Rough figures, taken from calculations and perturbed at random

* wurtzite GaN (space group P63mc), Mn on Ga's site next to a vacancy of Ga: approximate HSE (−/2−) CTL above the VBM 1.76 eV
* HfO2 (space group Pca21), Sr on Hf's site next to interstitial H: approximate HSE binding energy of the complex (positive = bound) for neutral pair from neutral constituents 3.79 eV
* diamond-cubic Ge, interstitial Pt (Pt_{i}) diffusion, q = 0: approximate r²SCAN migration energy (Em) for three-dimensional transport 0.61 eV
* β-Si3N4, interstitial Zr (Zr_{i}) diffusion, q = +2, unpaired electrons: 2: approximate HSE barrier to migration in the [0 0 1] direction 0.91 eV
* corundum (Al2O3), O-site Cl adjacent to O-site C (Cl_{O}–C_{O}): approximate HSE (remark: C_O–Cl_O(+5) may not be converged; C_O–Cl_O(+4) may not be converged; the host may rearrange around C_O–Cl_O(+4); the host may rearrange around C_O–Cl_O(+5)) (5+/4+) CTL above the VBM 0.83 eV
* wurtzite BeO (space group P63mc), missing Be atom adjacent to a missing Be atom (v_{Be}–v_{Be}): approximate HSE (remark: v_Be–v_Be(+1) can rearrange into a lower defect; the host may rearrange around v_Be–v_Be(+1); v_Be–v_Be can rearrange into a lower defect) (+/0) CTL below the CBM 8.32 eV
* diamond cubic Si (space group Fd-3m), Te substitutional adjacent to a N substitutional (Te_{Si}–N_{Si}): approximate HSE binding energy of the complex (positive = bound) for N_{Si}⁰ + Te_{Si}⁺ ⇌ (N_{Si}-Te_{Si})⁺ 2.59 eV
* HfSiO4 (space group I41/amd), P on Si's site next to P on Si's site: approximate HSE (0/2−) CTL above the VBM 6.42 eV
* beta-Ga2O3 (space group C2/m), C on O's site next to Mg on Ga's site: approximate HSE (remark: the host may rearrange around C_O–Mg_Ga(+1)) (+/0) CTL above the VBM 2.96 eV
* fluorite CaF2, interstitial F adjacent to F-site O (F_{i}–O_{F}): approximate HSE (remark: O_F–F_i(+1) has rearranged away from the named sites) (+/0) CTL above the VBM 1.76 eV
* zinc blende GaSb (space group F-43m), Sb-site Te adjacent to Sb-site Te (Te_{Sb}–Te_{Sb}): approximate HSE binding energy of the complex (positive = bound) for Fermi energy at the conduction band edge 0.04 eV
* α-quartz SiO2, Si-site Ga adjacent to O-site C (Ga_{Si}–C_{O}): approximate HSE (remark: C_O–Ga_Si(+1) has rearranged away from the named sites; C_O–Ga_Si can rearrange into a lower defect) (+/0) CTL above the VBM 4.01 eV
* 4H-SiC (space group P63mc), missing Si atom adjacent to a missing C atom (v_{Si}–v_{C}): approximate HSE (remark: v_Si can rearrange into a lower defect) binding energy of the complex (positive = bound) for v_{C}⁰ + v_{Si}²⁻ ⇌ (v_{C}-v_{Si})²⁻ 3.73 eV
* monoclinic HfZrO4 (space group Pc), Hf-site Ti adjacent to Hf-site Ga (Ti_{Hf}–Ga_{Hf}), chemically ordered alloy: approximate HSE (2−/3−) CTL above the VBM 5.41 eV
* cubic MgO (space group Fm-3m), H interstitial adjacent to Mg-site Li (H_{i}–Li_{Mg}): approximate HSE binding energy of the complex (positive = bound) for neutral pair from neutral constituents 6.26 eV
* wurtzite AlN, interstitial Au (Au_{i}) diffusion, q = +1: approximate r²SCAN migration energy barrier Em parallel to the (0 0 1) plane 0.79 eV